Cu2CdGeTe2S2 [C2], Cu vacancy; ML-r2SCAN+rVV10 with HSE06 band edges (remark: further charges may be stable); trap level Et − Ev (0/−) 0.03 eV
Co2ZnC [R3m]; ML-DFT-r2SCAN; formation energy from the elements 0.12 eV/atom